β-Ga1.25Al0.75O3/β-In0.25Al0.75GaO3 heterojunction on a (−201) β-Al0.25Ga1.75O3 substrate / an ML model of a dielectric-dependent hybrid + SOC (remark: this method failed a lab check) / VBM of the first layer relative to the second layer -0.18 eV